In Yb0.8La0.2As the ML-estimated bulk modulus is 73 GPa at room temperature.
In KTe3 the ML-estimated bulk modulus is 22 GPa at room temperature.